Machine-learning estimates, not calculations

ML-predicted r2SCAN gives Snᵢ migration in Si₂N₂O (disilicon dinitride oxide) (Cmc2₁) (orthorhombic, net charge +4) a migration barrier of 1.51 eV.
surrogate r2SCAN gives Arᵢ migration in Y₂O₃ (yttria) (Ia-3) (bixbyite, net charge 0) a migration barrier of 1.26 eV.
estimated r2SCAN gives Asᵢ migration in Cu₂O (copper(I) oxide) (Pn-3m) (cuprite, triply positive) a migration barrier of 0.9 eV.
ML-HSE06 gives Mnᵢ migration in Al₂O₃ (aluminum oxide) (R-3c) (corundum, doubly positive) a migration barrier of 3.46 eV.
ML-predicted r2SCAN gives Auᵢ migration in ZrO₂ (zirconium dioxide) (P4₂/nmc) (tetragonal, singly positive) a migration barrier of 1.54 eV.
ML-estimated r2SCAN predicts that Be migration by the interstitial mechanism in SiC (P63mc) (4H, charge 0) has a migration barrier of 1.74 eV.
ML-r2SCAN gives Brᵢ migration in ZrSiO₄ (zirconium orthosilicate) (I4₁/amd) (zircon-type, singly negative) a migration barrier of 0.15 eV.
ML-estimated HSE06 predicts that As migration by the vacancy mechanism in ZnO (P63mc) (wurtzite, on O's site, paired with a vacancy of O, charge +1) has a migration barrier of 1.97 eV.
ML-predicted r2SCAN predicts that Agᵢ migration in Si₃N₄ (silicon nitride) (P6₃/m) (β-phase, doubly positive) has a migration barrier of 0.14 eV.
ML-r2SCAN gives Sᵢ migration in HfZrO₄ (HZO) (Pc) (ordered ferroelectric, net charge 0) a migration barrier of 0.9 eV.
ML-predicted r2SCAN gives migration of the O(Au)–V(Au) pair in Au (gold) (Fm-3m) (fcc) a migration barrier of 0.36 eV.
estimated HSE06 predicts that Sᵢ migration in YOF (yttrium oxyfluoride) (R-3m) (rhombohedral, net charge 0) has a migration barrier of 1.09 eV.
ML-HSE06 gives migration of the Te(O)–V(O) pair in GeO₂ (germania) (P3₁21) (α-quartz, net charge 0) a migration barrier of 3.81 eV.
ML-r2SCAN gives Brᵢ migration in CdTe (cadmium telluride) (F-43m) (zinc-blende, singly positive) a migration barrier of 0.61 eV.
estimated r2SCAN gives Ru migration by the interstitial mechanism in BeO (P63mc) (wurtzite, charge +2) a migration barrier of 2.3 eV.
ML-predicted r2SCAN gives Alᵢ migration in ZnS (zinc sulphide) (F-43m) (zinc-blende, singly positive) a migration barrier of 1.05 eV.
ML-predicted HSE06 gives Ta migration by the interstitial mechanism in LaAlO3 (R-3c) (rhombohedral, charge +2) a migration barrier of 1.9 eV.
ML-predicted r2SCAN gives H migration by the interstitial mechanism in NiSi (Pnma) (orthorhombic) a migration barrier of 0.49 eV.
estimated r2SCAN gives migration of the N(F)–V(F) pair in CaF₂ (calcium fluoride) (Fm-3m) (fluorite-type, singly negative) a migration barrier of 1.43 eV.
surrogate HSE06 gives Pdᵢ migration in WS₂ (tungsten disulphide) (P6₃/mmc) (bulk 2H, doubly positive) a migration barrier of 1.04 eV.
surrogate HSE06 gives Pt migration by the interstitial mechanism in MgO (Fm-3m) (rock-salt, charge 0) a migration barrier of 1.06 eV.
surrogate r2SCAN gives migration of the Ta(Si)–V(Si) pair in Si (silicon) (Fd-3m) (diamond-cubic, net charge 0) a migration barrier of 2.11 eV.
ML-predicted r2SCAN gives Brᵢ migration in Sc₂O₃ (scandia) (Ia-3) (bixbyite, singly negative) a migration barrier of 1.68 eV.
ML-predicted r2SCAN gives Wᵢ migration in InP (indium(III) phosphide) (F-43m) (zinc-blende, net charge 0) a migration barrier of 1.11 eV.
ML-HSE06 gives Crᵢ migration in TiO₂ (titania) (I4₁/amd) (anatase, net charge +6) a migration barrier of 1.92 eV.
ML-r2SCAN predicts that interstitial vanadium diffusion in AlAs (aluminum arsenide) (F-43m) (zinc-blende, doubly positive) has a migration barrier of 1.62 eV.
estimated HSE06 gives Y migration by the interstitial mechanism in GaAs (F-43m) (zinc-blende, charge +3) a migration barrier of 1.63 eV.
estimated HSE06 predicts that Caᵢ migration in BAs (boron arsenide) (F-43m) (zinc-blende, doubly positive) has a migration barrier of 2.05 eV.
ML-estimated HSE06 predicts that Agᵢ migration in GaInAs₂ (P-4m2) (ordered zinc-blende, doubly positive) has a migration barrier of 0.52 eV.
surrogate r2SCAN predicts that Pᵢ migration in ZnTe (zinc telluride) (F-43m) (zinc-blende, singly positive) has a migration barrier of 0.6 eV.
estimated r2SCAN gives Wᵢ migration in SnO (stannous oxide) (P4/nmm) (tetragonal, net charge 0) a migration barrier of 1.17 eV.
surrogate r2SCAN predicts that migration of the Y(B)–V(B) pair in BN (boron nitride) (F-43m) (zinc-blende, triply negative) has a migration barrier of 3.77 eV.